Estimates for ideal, clean interfaces

1. GaP(110) (F-43m) grown on La₂O₃(110) (Ia-3): ML-r²SCAN+rVV10 work of separation 1.45 J/m²
2. Pm-3m TiTc(100) on I41/amd Mo2N(101): ML-r²SCAN+rVV10 work of separation 5.9 J/m²
3. GaSe(0001) (P6₃/mmc) grown on MgCl₂(0001) (P-3m1): ML-r²SCAN+rVV10 work of separation 0.23 J/m²
4. LaNi₂(100) (Fd-3m) grown on MgCu₂(110) (Fd-3m): ML-r²SCAN+rVV10 work of separation 2.91 J/m²
5. AuZn(100) (Pm-3m) grown on AlGaN₂(010) (Pmc2₁) [wurtzite (10-10)]: ML-r²SCAN+rVV10 (remark: this method failed a lab check: work of separation) work of separation 2.36 J/m²
6. R-3c Al2O3(0001) on P63/mmc Na3P(0001): ML-r²SCAN+rVV10 work of separation 2.15 J/m²
7. R-3m Sb2Te2Se(0001) on F-43m BeSe(110): ML-r²SCAN+rVV10 work of separation 0.24 J/m²
8. Fm-3m Rh2P(100) on Cmcm CaAg(001): ML-r²SCAN+rVV10 work of separation 2.99 J/m²
9. Hf(0001)/Li-terminated γ-LiAlO2-structured LiAlO₂(101) interface: ML-r²SCAN+rVV10 (remark: this method failed a lab check: a work of adhesion's change between two substrates) work of separation 1.46 J/m²
10. Pnma BaCl2(001) on Pnma SrIn2O4(001): ML-r²SCAN+rVV10 work of separation 0.73 J/m²
11. PtSb(10-10) (P6₃/mmc) grown on GaAs(110) (F-43m): ML-r²SCAN+rVV10 (remark: this method failed a lab check: work of separation) work of separation 1.13 J/m²
12. CuAlSe₂(110) (I-42d) grown on Cu₂SiSe₃(010) (Cc): ML-r²SCAN+rVV10 work of separation 1.2 J/m²
13. Cu₃TaS₄(110) (P-43m) grown on LuNiSb(110) (F-43m): ML-r²SCAN+rVV10 work of separation 1.42 J/m²
14. Co(0001)/B-terminated aluminium diboride-structured VB₂(0001) interface: ML-r²SCAN+rVV10 (remark: this method has passed no lab check, and failed one on pairs that react) work of separation 4.88 J/m²
15. P63/mcm Zr5Al3C(10-10) on Pnnm CrB4(100): ML-r²SCAN+rVV10 work of separation 4.77 J/m²
16. Li₂PdO₂(001) (Immm) grown on SrS(100) (Fm-3m): ML-r²SCAN+rVV10 work of separation 0.48 J/m²
17. Gd₂BiO₂(001) (I4/mmm) grown on Nb₅Se₄(110) (I4/m): ML-r²SCAN+rVV10 work of separation 2.05 J/m²
18. Sc₂Si₂O₇(010) (C2/m) grown on SnSe₂(0001) (P-3m1): ML-r²SCAN+rVV10 work of separation 0.41 J/m²
19. Pnma FeB(210) on Pnma CoB(110): ML-r²SCAN+rVV10 work of separation 3.72 J/m²
20. RuO₂(110) (P4₂/mnm) grown on CdF₂(110) (Fm-3m): ML-r²SCAN+rVV10 (remark: this method failed a lab check: work of separation) work of separation 1.07 J/m²
21. Fm-3m ThP(100) on Fm-3m NbN(100): ML-r²SCAN+rVV10 work of separation 1.43 J/m²
22. CoSn₂(100) (I4/mcm) grown on ZnCl₂(100) (Pna2₁): ML-r²SCAN+rVV10 (remark: this method failed a lab check: work of separation) work of separation 0.52 J/m²
23. Cs(110) (Im-3m) grown on Mo₅Si₃(101) (I4/mcm): ML-r²SCAN+rVV10 work of separation 0.98 J/m²
24. NbIr(100) (P4/mmm) grown on TaS₂(0001) (P6₃/mmc): ML-r²SCAN+rVV10 work of separation 2.99 J/m²
25. TmAu(110) (Pm-3m) grown on WSe₂(0001) (P6₃/mmc): ML-r²SCAN+rVV10 (remark: this method failed a lab check: work of separation) work of separation 1.08 J/m²
26. Co₂MnSi(111) (Fm-3m) grown on KErS₂(0001) (R-3m): ML-r²SCAN+rVV10 (remark: this method failed a lab check: work of separation) work of separation 0.49 J/m²
27. Pd₂Si(10-10) (P-62m) grown on Tl(10-10) (P6₃/mmc): ML-r²SCAN+rVV10 work of separation 1.72 J/m²
28. Cs₂ZrCl₆(110) (Fm-3m) grown on LaAlO₃(11-20) (R-3c): ML-r²SCAN+rVV10 work of separation 0.64 J/m²
29. Co₂Si(100) (Pnma) grown on KCl(100) (Fm-3m): ML-r²SCAN+rVV10 (remark: this method failed a lab check: work of separation) work of separation 0.67 J/m²
30. Fm-3m Au(111) on P-6m2 MoP(10-11): ML-r²SCAN+rVV10 work of separation 2.45 J/m²
31. Im-3m Nb(110) on Pnna BiNbO4(010): ML-r²SCAN+rVV10 (remark: this method failed a lab check: work of separation) work of separation 1.88 J/m²
32. Ni₃S₂(10-11) (R32) grown on ZrSiO₄(110) (I4₁/amd): ML-r²SCAN+rVV10 (remark: this method failed a lab check: work of separation) work of separation 0.54 J/m²